Q: What does ML-HSE06 + spin-orbit coupling give for the MgS₀.₄₃₇₅Se₀.₃₇₅Te₀.₁₈₇₅/InAs interface, (001) orientation, at the in-plane lattice constant of InP?
A: The estimated first layer's gap is 3.12 eV.

Task: estimate the ML-DFT (r2SCAN) result for tetragonal intermetallic Ti₂NbPt₉ (P4/mmm).
Answer: reflectance (650 nm) 58.0 %

Q: What does ML-DFT (r2SCAN) give for Zn4Sb (P213)?
A: The mean phonon frequency is 111 cm-1.

Task: estimate the ML-DFT (r2SCAN) result for tetragonal intermetallic Ta₅Mg₄Fe (P4/mmm).
Answer: formation energy with spin-orbit coupling 0.11 eV/atom

Task: estimate the ML-DFT (r2SCAN) result for MgHf2N3 (Pnma).
Answer: reflectance (650 nm) 62.0 %

Task: estimate the ML-r2SCAN, against HSE06's band edges result for an As_Gd center in monoclinic Gd₂O₄ (C2/m).
Answer: defect's deepest level, from the nearer band edge 2.03 eV

Task: estimate the ML-DFT (r2SCAN) result for a V_Al× center in monoclinic iron aluminum silicide (Fe₈Al₂Si) (C2/m) (Al-rich growth conditions).
Answer: change of net moment 1.48 μB

Task: estimate the ML-r2SCAN + spin-orbit coupling result for Sr2CoTaO6 (Fm-3m).
Answer: r2SCAN gap with the coupling 1.78 eV